Wherever a method is named below, the value is a machine-learned estimate of what it would give, not a calculation or measurement. Some random noise has been added.

Within ML-predicted r2SCAN+rVV10, the work of separation after relaxation for an interface holding F at a dose of 6.0e14 cm^-2 between CuPd(110) and Hf-ended SrHfO3(101) (orthorhombic perovskite structure) (remark: this method failed a lab check: a work of adhesion's change between two substrates) comes to 1.23 J/m².
In the ML-predicted r2SCAN description of Ag(001) deposited over 5.1e14 Si atoms per square centimetre on Ta-ended Ta2AlC(0001) (211 MAX structure) (remark: not checked against measurements), the relaxed work of separation (cost per unit area of detaching the film, with the impurity on the more favourable face) is about 2.2 J/m2.
With the ML-predicted r2SCAN functional, the relaxed separation work (lower of the values for leaving the impurity on the film or on the substrate) for Ag(001) deposited over Si impurities at 1.3e15 cm⁻² on rhombohedral MoB2-type MoB2(10-14) (remark: not checked against measurements) works out to about 1.5 J/m².
The value we adopt for the ML-predicted r2SCAN+rVV10 relaxed work of adhesion of Ni(001) deposited over 7.8 atoms/nm² of C on HfO2(101) (tetragonal zirconia structure) (remark: this method failed a lab check: a work of adhesion's change between two substrates) is 1.0 J/m².
The ML-predicted r2SCAN value of the relaxed separation work (lower of the values for leaving the impurity on the film or on the substrate) for the Sn(100)/rock salt-type ZrN(110) interface after the addition of an amount of O equivalent to 1.20 ML (remark: not checked against measurements) is about 0.7 J/m².
For monoclinic tungsten trioxide-type WO3(001) coated with Os(0001), with B at an areal density of 10.2 nm^-2 at the boundary (remark: not checked against measurements), we find the ML-predicted r2SCAN impurity-modified work of separation to be about 0.96 J/m².
For the interface between W(110) and Co2Si-type Ni2Si(210) containing B impurities at 1.4e15 cm⁻² (remark: not checked against measurements), the separation energy per unit area (after relaxation, impurity kept on the side that minimizes the energy) at the ML-predicted r2SCAN level of theory is 3.28 J/m².
The relaxed work of adhesion obtained with ML-predicted r2SCAN+rVV10 for the interface between TiN(001) and FeB-type HfSi(111) containing 9.3 O atoms per square nanometre (remark: this method has passed no lab check, and failed one on pairs that react) is about 1.16 J/m².
The relaxed separation work for the Ru(0001)-on-LiTaO3(10-10) (lithium niobate structure) interface carrying B at an areal density of 11.4 nm^-2 (remark: this method failed a lab check: a work of adhesion's change between two substrates), according to ML-predicted r2SCAN+rVV10, is about 2.11 J/m².
The work of separation after relaxation that ML-predicted r2SCAN+rVV10 assigns to a film of W(110) on NaF(001) (rock salt structure) with 3.6e14 atoms/cm² of Cl at the interface (remark: this method failed a lab check: a work of adhesion's change between two substrates) is about 0.5 J/m².
